Surrogate-model predictions

1. Pm-3m PdCu3(110) on P-3m1 Ti2O(0001): ML-r2SCAN+rVV10 interface separation energy 4.6 J m-2
2. P4/mmm CoPt(101) on Pm-3m MgAu(111): ML-r2SCAN+rVV10 interface separation energy 2.67 J m-2
3. Cu (110)/ZrW$_2$ (100) interface: ML-r2SCAN+rVV10 interface separation energy 4.2 J m-2
4. Fm-3m CaF2(111) on Fm-3m CaS(100): ML-r2SCAN+rVV10 interface separation energy 0.52 J m-2
5. Fd-3m ZrMo2(110) on Pm-3m YbIn(110): ML-r2SCAN+rVV10 interface separation energy 3.02 J m-2
6. Pd$_5$B$_2$ (100)/PrMg (110) interface: ML-r2SCAN+rVV10 interface separation energy 3.06 J m-2
7. Th (100)/SrSn (010) interface: ML-r2SCAN+rVV10 interface separation energy 1.05 J m-2
8. Pnnm RuAs2(101) on Fm-3m LiI(100): ML-r2SCAN+rVV10 interface separation energy 0.44 J m-2
9. AuSn (0001)/Na$_2$Te (111) interface: ML-r2SCAN+rVV10 (remark: this method failed a lab check: work of separation) interface separation energy 0.74 J m-2
10. Zn(0001) on Mo-ended Mo3Si(110) (A15 structure): ML-r2SCAN+rVV10 (remark: this method has passed no lab check, and failed one on pairs that react) work of interfacial separation per unit area 3.77 J m-2
11. Dy (0001)/monoclinic MoTe$_2$ (001) interface: ML-r2SCAN+rVV10 interface separation energy 1.94 J m-2
12. Cmc21 Si2N2O(100) on I4/mmm Bi2O2Te(112): ML-r2SCAN+rVV10 interface separation energy 1.66 J m-2
13. YPO$_4$ (100)/Li$_2$Te (111) interface: ML-r2SCAN+rVV10 interface separation energy 0.55 J m-2
14. SrHg (100)/Co$_2$MnSi (111) interface: ML-r2SCAN+rVV10 interface separation energy 2.57 J m-2
15. NiMnSb (110)/PtSi (100) interface: ML-r2SCAN+rVV10 interface separation energy 2.38 J m-2
16. Fd-3m NdPt2(100) on Fm-3m NaCl(110): ML-r2SCAN+rVV10 (remark: this method failed a lab check: work of separation) interface separation energy 0.76 J m-2
17. YAg (100)/SnF$_4$ (001) interface: ML-r2SCAN+rVV10 (remark: this method failed a lab check: work of separation) interface separation energy 5.16 J m-2
18. Ag$_2$SO$_4$ (011)/CuInSe$_2$ (110) interface: ML-r2SCAN+rVV10 interface separation energy 0.84 J m-2
19. Be (0001) coating on SrF$_2$ (111): ML-r2SCAN+rVV10 (remark: this method failed a lab check: a work of adhesion's change between two substrates) work of interfacial separation per unit area 0.46 J m-2
20. BaS$_3$ (101)/Pr$_2$O$_2$Se (0001) interface: ML-r2SCAN+rVV10 interface separation energy 0.8 J m-2
21. Fm-3m Au(111) on R-3m Bi4Se3(0001): ML-r2SCAN+rVV10 interface separation energy 0.92 J m-2
22. Fm-3m Pd(111) on Pm-3n Mo3Si(110): ML-r2SCAN+rVV10 interface separation energy 4.6 J m-2
23. Pm-3m HoRh(100) on C2/m NbSb2(10-1): ML-r2SCAN+rVV10 interface separation energy 2.72 J m-2
24. ZrGe (010)/K$_3$OI (100) interface: ML-r2SCAN+rVV10 (remark: this method failed a lab check: work of separation) interface separation energy 1.85 J m-2
25. Pm-3n Mo3Ga(100) on P63/mmc NiAs(10-10): ML-r2SCAN+rVV10 interface separation energy 3.33 J m-2
26. Ta$_3$Al$_2$C (100)/Ru$_2$Si (010) interface: ML-r2SCAN+rVV10 interface separation energy 4.42 J m-2
27. Pd$_{16}$S$_7$ (110)/Au (111) interface: ML-r2SCAN+rVV10 interface separation energy 2.26 J m-2
28. SrGa$_4$ (103)/VTc (100) interface: ML-r2SCAN+rVV10 interface separation energy 3.49 J m-2
29. Co$_2$Al$_9$ (001)/InGaSb$_2$ (001) [zincblende (100)] interface: ML-r2SCAN+rVV10 (remark: this method failed a lab check: work of separation) interface separation energy 1.76 J m-2
30. Rh (111) coating on MgB$_2$ (10$\bar{1}$1): ML-r2SCAN+rVV10 (remark: this method has passed no lab check, and failed one on pairs that react) work of interfacial separation per unit area 4.2 J m-2
31. Fddd TiGe2(010) on P63/mmc Na3P(10-10): ML-r2SCAN+rVV10 (remark: this method failed a lab check: work of separation) interface separation energy 0.92 J m-2
32. NiB (010)/Ir (100) interface: ML-r2SCAN+rVV10 interface separation energy 4.37 J m-2